Neural-network predictions for possibly hypothetical materials.

ML-r2SCAN+rVV10 with HSE06 band edges run on iron(110) bonded to lanthanum oxychloride (001) finished: n-SBH = 1.5 eV